These calculated values have been blurred a little, so none is exact

| Compound | Space group | Case | Method | Remark | Result |
|---|---|---|---|---|---|
| wurtzite zinc oxide | No. 186 | defect pair of Ga incorporated on the Zn sublattice and S incorporated on the O sublattice | approximate DFT-HSE06 | - | complex binding energy (energy released on pairing) for neutral defects -0.17 eV |
| bixbyite indium oxide | No. 206 | defect pair of Zr incorporated on the In sublattice and a F interstitial defect | approximate DFT-HSE06 | F_i can rearrange into a lower defect | complex binding energy (energy released on pairing) for Fermi level in the middle of the gap 0.29 eV |
| alpha-alumina | - | defect pair of C incorporated on the O sublattice and N incorporated on the O sublattice | approximate DFT-HSE06 | the host may rearrange around C_O–N_O(+3) | complex binding energy (energy released on pairing) for (C_O–N_O)^{•••} formed from C_O^{•••} + N_O^{×} 4.07 eV |
| rhombohedral lanthanum aluminate | No. 167 | defect pair of Ca incorporated on the La sublattice and a missing O atom | approximate DFT-HSE06 | - | complex binding energy (energy released on pairing) for (Ca_La–v_O)^{••} formed from Ca_La^{×} + v_O^{••} 0.11 eV |
| 4H-silicon carbide | - | defect pair of B incorporated on the Si sublattice and P incorporated on the Si sublattice | approximate DFT-HSE06 | - | complex binding energy (energy released on pairing) for (B_Si–P_Si)^{×} formed from B_Si′ + P_Si^{•} 0.54 eV |
| zinc-blende gallium antimonide | No. 216 | defect pair of Zn incorporated on the Ga sublattice and a H interstitial defect | approximate DFT-HSE06 | - | complex binding energy (energy released on pairing) for neutral defects 0.84 eV |
| diamond cubic silicon | No. 227 | defect pair of Zn on a lattice site and a Cu interstitial defect | approximate DFT-HSE06 | - | complex binding energy (energy released on pairing) for (Zn_Si–Cu_i)′ formed from Zn_Si′′ + Cu_i^{•} 0.96 eV |
| hexagonal lanthanum oxide | - | defect pair of Sr incorporated on the La sublattice and a missing O atom | approximate DFT-HSE06 | - | complex binding energy (energy released on pairing) for (Sr_La–v_O)^{×} formed from Sr_La′ + v_O^{•} -0.06 eV |
| CaF2 (calcium fluoride) | No. 225 | defect pair of a missing F atom and a H interstitial defect | approximate DFT-HSE06 | the atom fills the vacancy | complex binding energy (energy released on pairing) for neutral defects 4.02 eV |
| alpha-quartz silica | - | defect pair of Al incorporated on the Si sublattice and Sn incorporated on the Si sublattice | approximate DFT-HSE06 | - | complex binding energy (energy released on pairing) for Fermi level at the valence band maximum 0.15 eV |
| sinoite (disilicon dinitride oxide) | - | defect pair of Al incorporated on the Si sublattice and C incorporated on the N sublattice | approximate DFT-HSE06 | - | complex binding energy (energy released on pairing) for neutral defects -0.05 eV |
| 2H-WS2 | P63/mmc | N on S's site next to Re on W's site | approximate DFT-HSE06 | the donor level of Re_W is probably too deep | complex binding energy (energy released on pairing) for neutral defects 1.12 eV |
| m-hafnium oxide | - | defect pair of Ba incorporated on the Hf sublattice and a missing O atom | approximate DFT-HSE06 | - | complex binding energy (energy released on pairing) for (Ba_Hf–v_O)^{×} formed from Ba_Hf′′ + v_O^{••} 3 eV |
| wurtzite aluminum nitride | No. 186 | defect pair of Ge incorporated on the Al sublattice and Sc incorporated on the Al sublattice | approximate DFT-HSE06 | - | complex binding energy (energy released on pairing) for Fermi level in the middle of the gap -0.1 eV |
| wurtzite gallium nitride | No. 186 | defect pair of In incorporated on the Ga sublattice and a missing Ga atom | approximate DFT-HSE06 | In_Ga–v_Ga can rearrange into a lower defect | complex binding energy (energy released on pairing) for (In_Ga–v_Ga)′ formed from In_Ga^{×} + v_Ga′ -0.45 eV |
| BN | F-43m | O on N's site next to O on N's site | approximate DFT-HSE06 | - | complex binding energy (energy released on pairing) for neutral defects 2.19 eV |